Estimated by a model fitted to DFT

estimated HSE06 run on monoclinic HfO2 (P21/c), Na on Hf's site next to interstitial H finished: complex binding energy with E_F at the host's own trapped hole's level = -0.07 eV